Values estimated by a neural network for known or invented materials (not calculations):

Calculations on SrLa4Al5 (P4/mmm) with ML-r2SCAN yield a bulk elastic modulus of 46.3 GPa.
Calculations on In0.625Al0.375As0.5Sb0.5/In0.25Al0.75Sb on AlSb(001) with ML-HSE06+SOC (remark: this method failed a lab check) yield a valence band offset of the first layer with respect to the second layer of -0.15 eV.
Calculations on the single-layer GaTe/Ti(101̄0) interface with ML-r2SCAN+rVV10 yield an unrelaxed interfacial cleavage energy of 4.41 J/m2.
Calculations on amorphous molybdenum-tungsten (55 at.% Mo and 45 at.% W) with ML-r2SCAN (remark: a learned potential made the glass; the modulus is about 15% above a fully relaxed glass's) yield an elastic modulus of 197 GPa.
With ML-r2SCAN+rVV10, we obtain for BL In₂Te₅ (SG #15) (remark: this method failed a lab check) a work of separation of 0.283 J/m2.
Calculations on the junction between CdMgS (93.75% Cd) and InAlAs (12.5% In), coherently strained to (001)-oriented InP with ML-HSE06+SOC (remark: this method failed a lab check) yield a conduction band offset of the second layer with respect to the first layer of 0.75 eV.
Calculations on the (100) surface of Zn3NF3 (Pm-3m) (from the bulk band edges) with ML-r2SCAN yield a VBM depth below vacuum of 5.34 eV.
With ML-r2SCAN+rVV10, we obtain for amorphous Si₀.₂₉₅B₀.₁₉₂C₀.₅₁₃:H (22 at.% H, density 2.181 g/cm³) (remark: a learned potential made the glass) an elastic modulus of 174 GPa.
With ML-HSE06, we obtain for Ca2SeS (P-6m2) an electronic part of the relative permittivity (εel) of 4.71.
Calculations on MoAuBaRbO₆ (Pm) with ML-HSE06 yield a predicted energy gap of 3.31 eV.
With ML-r2SCAN, we obtain for Nb₃HfC₂As₂ (P3m1) a shear modulus of 135 GPa.
With ML-HSE06, we obtain for an oxygen antisite on the nitrogen site (O_N) in InCdON (Pca2₁) (remark: further charges may be stable) a (+/0) CTL above the VBM of 0.77 eV.
Calculations on amorphous W₁₂.₆Nb₉.₇La₆.₃O₇₁.₄ with ML-r2SCAN+rVV10 (remark: a learned potential made the glass) yield a formation energy per atom of -2.73 eV/atom.
Calculations on Pt₂Y₃Si₃ (Cmcm) with ML-r2SCAN yield a shear modulus of 68 GPa.
With ML-r2SCAN+U, we obtain for W₅Mo₆Fe₂O₂₄ (R32) a bulk elastic modulus of 187 GPa.
With ML-r2SCAN, we obtain for amorphous La76Ti11Ta7Hf6 (remark: a learned potential made the glass; the modulus is about 15% above a fully relaxed glass's) an elastic modulus of 30.7 GPa.
Calculations on CuZn(110) on ZnF2(100) (rutile structure) with ML-r2SCAN+rVV10 with HSE06 band edges yield an n-type Schottky barrier height of 1.31 eV.
Calculations on amorphous Sb43Ge14Te26Se17 with ML-r2SCAN (remark: a learned potential made the glass) yield a static dielectric constant of 37.7.
With ML-r2SCAN+rVV10 with HSE06 band edges, we obtain for a film of CuAu(101) on Na₂O(111) (antifluorite structure) an n-type Schottky barrier height of 2.60 eV.
With ML-r2SCAN with HSE06's shift, we obtain for amorphous Al₃₁Si₁₂.₁Ca₁.₈O₁₉.₈N₃₅.₂ (remark: a learned potential made the glass; this method failed a lab check) a predicted Tauc optical gap of 4.47 eV.
Calculations on a-HfO₂ with a crystalline Sr₃TaC₄ metal gate with ML-r2SCAN (remark: a learned potential made the glass) yield a work of separation with slabs frozen at the interface geometry of 2.70 J/m2.
Calculations on a magnesium dopant on an aluminum site (Mg_Al) in Hf₂Al₂Ca₂O₉ (Pbcn) with ML-r2SCAN with HSE06 band edges (remark: further charges may be stable) yield a (0/-) CTL above the VBM of 1.54 eV.
Calculations on amorphous Si₁₇.₂B₇.₇Zr₇.₄Al₂.₈O₆₄.₉ with ML-r2SCAN+rVV10 (remark: a learned potential made the glass) yield an elastic modulus of 63 GPa.
With ML-DD-RSH-CAM, we obtain for a scandium dopant on a magnesium site (Sc_Mg) in Mg₂SiO₄ (Pnma) (remark: further charges may be stable) a (0/-) CTL above the VBM of 8.51 eV.
With ML-HSE06, we obtain for a tellurium monovacancy (V_Te) in AgKTeS₃ (P2₁/c) (remark: further charges may be stable) a (+/0) CTL above the VBM of 0.65 eV.
With ML-r2SCAN, we obtain for RbLaGe(CN2)4 (I-4) a hole effective mass mh* of 4.2 m_e.
Calculations on Mg₄O₃S (Pmn2₁) with ML-r2SCAN+rVV10 yield an effective mass of electrons of 0.35 m_e.
With ML-r2SCAN+U, we obtain for CoCdK₂Si₃O₉ (Cm) a bulk elastic modulus of 66 GPa.
Calculations on Cs2Sn2Te3 (I213) with ML-r2SCAN yield a predicted energy gap of 1.28 eV.
With ML-r2SCAN+rVV10, we obtain for a neutral tellurium monovacancy (V_Te) in LaSr₁₂Ba₄AsTe₁₆ (I4/m) (Te-rich) a defect formation enthalpy ΔHf of 4.62 eV.
Calculations on SrAl₂GaHfN₅ (Cmc2₁) with ML-r2SCAN yield a heat of formation of -1.34 eV/atom.
Calculations on Ga₃RbTe₄ (P2/m) with ML-r2SCAN+rVV10 yield an effective mass of electrons of 0.34 m_e.